Surrogate-model predictions

estimated HSE06 run on sinoite (Si2N2O), C_i interstitial paired with a Mn interstitial finished: binding energy of the +1 complex = 2.13 eV
ML-HSE06 run on Hf0.5Zr0.5O2 in hafnia's polar orthorhombic form, with Hf and Zr in alternate (001) planes, C on Zr's site next to La on Hf's site finished: pair binding energy (C_Zr(+1) + La_Hf(-1) → C_Zr–La_Hf(0)) = 1.09 eV
estimated HSE06 run on alpha-quartz SiO2 in P3221, Cu replacing a Si atom next to Zr on the Si site finished: association energy for Cu_Si(-3) + Zr_Si(0) → Cu_Si–Zr_Si(-3) = 0.4 eV
estimated HSE06 run on h-BN in P63/mmc, first-neighbour pair formed by Cd on the B sublattice and Si substituting for N finished: binding energy at E_F = the conduction band's bottom = -0.57 eV
ML-HSE06 run on wurtzite GaN in P63mc, complex of Be at a site normally held by Ga and interstitial Mn at nearest-neighbour separation finished: binding energy with pair and constituents neutral = 3.4 eV
ML-HSE06 run on zinc-blende GaAs, complex of Ca substituting for Ga and a Li interstitial finished: binding energy (positive if they attract) (Fermi level at mid-gap) = 0.43 eV
surrogate HSE06 run on zinc-blende AlAs, complex of a beryllium atom occupying an aluminum site and tin at an aluminum site finished: binding energy of the pair in charge state 0 = 0.39 eV
surrogate HSE06 run on InGaZnO4 in P2/m, S_O substitution beside hafnium replacing an indium atom, an ordered alloy finished: Fermi-level-dependent binding energy at the conduction band's bottom = -0.15 eV
ML-predicted HSE06 run on monoclinic Ga2O3, nearest-neighbor pair of a F_O substitution and an As_O substitution finished: binding energy (positive if they attract) (between neutral defects) = 2.27 eV
ML-predicted HSE06 hybrid DFT run on diamond cubic Si in Fd-3m, Ag on Si's site next to interstitial vanadium (V, which isn't a vacancy) finished: binding energy Eb (positive means attraction) for (Ag(Si)–vanadium(i))^+2 formed from Ag(Si)^0 + vanadium(i)^+2 = 1.06 eV
surrogate HSE06 run on α-Al2O3 in R-3c, nearest-neighbour configuration of one Sc atom in place of a host Al atom and Mn substituting for Al finished: binding energy (positive if they attract) (Mn_Al(-1) + Sc_Al(0) → Mn_Al–Sc_Al(-1)) = 0.16 eV
estimated HSE06 run on bixbyite Y2O3, Hf on Y's site next to interstitial K finished: complex binding energy with E_F at the conduction band's bottom = 0.23 eV